(110)-oriented GaLa3O surface in Pm-3m by ML-r2SCAN+rVV10 → tensile surface stress averaged over directions 1.31 N/m
(10-10)-oriented Zn2Cu2Ca3P4 surface in P-3m1 by ML-r2SCAN meta-GGA → tensile surface stress averaged over directions -0.23 N/m
(10-1)-oriented MnCd5O6 surface in C2/m by ML-r2SCAN meta-GGA → tensile surface stress averaged over directions 2.42 N/m
Mg3ZnSe4 in Pmn21, (110) surface by ML-r2SCAN+rVV10 → tensile surface stress averaged over directions 0.11 N/m
(110)-oriented GaNi4Mg surface in F-43m by ML-r2SCAN meta-GGA → tensile surface stress averaged over directions 1.71 N/m
(110)-oriented Ga2CaB2O7 surface in Cmcm by ML-r2SCAN meta-GGA → tensile surface stress averaged over directions 0.32 N/m
(11-20)-oriented BiAgInBaAs surface in P-3m1 by ML-r2SCAN+rVV10 → tensile surface stress averaged over directions 0.44 N/m
(001)-oriented LaSi3 surface in I4/mmm by ML-r2SCAN meta-GGA → tensile surface stress averaged over directions 1.02 N/m
TaRh in P2/m, (101) surface by ML-r2SCAN meta-GGA → tensile surface stress averaged over directions 2.67 N/m
(001)-oriented Nb2Ca4GeBr6O8 surface in Pbcn by ML-r2SCAN+rVV10 → tensile surface stress averaged over directions 0.23 N/m
Mg6GeBi2 in P-62m, (10-10) surface by ML-r2SCAN meta-GGA → tensile surface stress averaged over directions 0.50 N/m
SrZrN2 in P4/nmm, (100) surface by ML-r2SCAN meta-GGA → tensile surface stress averaged over directions 1.49 N/m